# A fitted model's guesses for possibly hypothetical materials (not first-principles results)

| Formula | Method | Result |
|---|---|---|
| F-43m ZnTe(110) on R-3m Ba3As2O8(01-15) | ML-r2SCAN+rVV10 with HSE06 band edges | valence band discontinuity ΔEv (positive if higher in ZnTe) 3.37 eV |
| P63/mmc WSe2(0001) on R-3m BaGeF6(11-20) | ML-r2SCAN+rVV10 with HSE06 band edges | valence band discontinuity ΔEv (positive if higher in WSe2) 5.47 eV |
| cubic LiCl (100)/cubic CaTe (100) junction | ML-r2SCAN+rVV10 with HSE06 band edges | valence band discontinuity ΔEv (positive if higher in LiCl) -3.66 eV |
| tetragonal RuIn3 (100)/cubic CaS (100) junction | ML-r2SCAN+rVV10 with HSE06 band edges | valence band discontinuity ΔEv (positive if higher in RuIn3) 2.17 eV |
| I-42d ZnSnP2(110) on Fm-3m AgCl(100) | ML-r2SCAN+rVV10 with HSE06 band edges | valence band discontinuity ΔEv (positive if higher in ZnSnP2) 0.97 eV |
| cubic ScN (100)/cubic CdTe (100) junction, fit 2 | ML-r2SCAN+rVV10 with HSE06 band edges | valence band discontinuity ΔEv (positive if higher in ScN) -0.06 eV |
| hexagonal Li3As (0001)/tetragonal AgAlTe2 (103) junction | ML-r2SCAN+rVV10 with HSE06 band edges | valence band discontinuity ΔEv (positive if higher in Li3As) 0.73 eV |
| cubic CaF2 (111)/orthorhombic SiS2 (100) junction, fit 4 | ML-r2SCAN+rVV10 with HSE06 band edges | valence band discontinuity ΔEv (positive if higher in CaF2) -2.76 eV |
| cubic GaSb (110)/orthorhombic RbAlF4 (010) junction | ML-r2SCAN+rVV10 with HSE06 band edges | valence band discontinuity ΔEv (positive if higher in GaSb) 3.99 eV |
| orthorhombic Bi2SiO5 (110)/tetragonal SrZnF4 (001) junction | ML-r2SCAN+rVV10 with HSE06 band edges | valence band discontinuity ΔEv (positive if higher in Bi2SiO5) 3.06 eV |
| cubic K3OI (110)/orthorhombic BiTaO4 (010) junction | ML-r2SCAN+rVV10 with HSE06 band edges | valence band discontinuity ΔEv (positive if higher in K3OI) 1.68 eV |
| tetragonal CdSnP2 (110)/cubic Lu2O3 (110) junction | ML-r2SCAN+rVV10 with HSE06 band edges | valence band discontinuity ΔEv (positive if higher in CdSnP2) 2.09 eV |
| orthorhombic SrCO3 (001)/hexagonal LiNbO2 (0001) junction | ML-r2SCAN+rVV10 with HSE06 band edges | valence band discontinuity ΔEv (positive if higher in SrCO3) -4.16 eV |
| cubic GaAs (111)B/orthorhombic Ag2BaSnS4 (100) junction | ML-r2SCAN+rVV10 with HSE06 band edges | valence band discontinuity ΔEv (positive if higher in GaAs) 0.06 eV |
| P4/nmm SrTiN2(001) on Pbcn BiVO4(010) | ML-r2SCAN+rVV10 with HSE06 band edges | valence band discontinuity ΔEv (positive if higher in SrTiN2) 2.66 eV |
| orthorhombic AlGaN2 (010) [wurtzite (10-10)]/orthorhombic La4O4Se3 (110) junction | ML-r2SCAN+rVV10 with HSE06 band edges | valence band discontinuity ΔEv (positive if higher in AlGaN2) -0.90 eV |
| tetragonal CdZnTe2 (112) [zincblende (110)]/orthorhombic ZnAs (010) junction | ML-r2SCAN+rVV10 with HSE06 band edges | valence band discontinuity ΔEv (positive if higher in CdZnTe2) -0.40 eV |
| cubic NaF (100)/orthorhombic InI (001) junction, fit 2 | ML-r2SCAN+rVV10 with HSE06 band edges | valence band discontinuity ΔEv (positive if higher in NaF) -4.18 eV |
| monoclinic ZnWO4 (110)/cubic SrTiO3 (110) junction | ML-r2SCAN+rVV10 with HSE06 band edges | valence band discontinuity ΔEv (positive if higher in ZnWO4) -0.76 eV |
| Fd-3m Ge(110) on R-3 ZnSnF6(01-12) | ML-r2SCAN+rVV10 with HSE06 band edges | valence band discontinuity ΔEv (positive if higher in Ge) 5.84 eV |
| orthorhombic BaTiO3 (100)/cubic Cu2O (110) junction | ML-r2SCAN+rVV10 with HSE06 band edges | valence band discontinuity ΔEv (positive if higher in BaTiO3) -2.20 eV |
| cubic MnSe (100)/cubic Si (110) junction, fit 3 | ML-r2SCAN+rVV10 with HSE06 band edges | valence band discontinuity ΔEv (positive if higher in MnSe) -0.55 eV |
| rhombohedral GeSb2Te4 (0001)/orthorhombic YF3 (101) junction | ML-r2SCAN+rVV10 with HSE06 band edges | valence band discontinuity ΔEv (positive if higher in GeSb2Te4) 6.09 eV |
| rhombohedral Ba3Nb2O8 (01-12)/hexagonal Si3N4 (10-10) junction | ML-r2SCAN+rVV10 with HSE06 band edges | valence band discontinuity ΔEv (positive if higher in Ba3Nb2O8) -1.74 eV |